Estimates, from a fitted model

compound | ML-estimated volume per atom [Å³]
Ca$_{5}$FP$_{3}$ = 22.1
Sc$_{3}$Ta$_{4}$Ti = 20.1
As$_{5}$EuO$_{14}$ = 13.36
Al$_{4}$GeO$_{23}$Sm$_{2}$W$_{4}$ = 11.81
Ni$_{0.05}$Co$_{0.95}$Ta$_{2}$O$_{6}$ = 11.39
Br$_{2}$Ca$_{2}$O$_{6}$SSr$_{2}$ = 17.65
HC$_{4}$OBr$_{3}$ = 17.71
AsH$_{19}$MoO$_{18}$Pb$_{2}$ = 10.35
As$_{13}$Mg$_{10}$Ru$_{6}$ = 18.00
ScPH2S5 = 19.80
Cs$_{11}$H$_{29}$Tl$_{6}$ = 21.9
Ir$_{4}$KLa$_{9}$O$_{24}$ = 14.12
MoSe$_{6}$Tb$_{2}$ = 24.1
Fe$_{0.85}$Co$_{0.15}$HSe$_{2}$ = 18.81
F$_{4}$H$_{10}$O$_{5}$P$_{3}$S$_{2}$ = 12.58
AsFO$_{4}$RbY = 15.95
RbSrAsS3 = 28.4
AsH$_{6}$K$_{2}$O$_{6}$ = 11.34
Na$_{2}$NbO$_{15}$P$_{4}$Sm = 13.48
RbCeLa2W2O9 = 14.60
BaMnNa$_{2}$O$_{8}$V$_{2}$ = 13.59
MgN$_{2}$Sr$_{2}$ = 19.21
CNa$_{3}$NbNiO$_{7}$ = 11.63
Al$_{6}$B$_{3}$Fe$_{2}$H$_{7}$O$_{6}$ = 9.11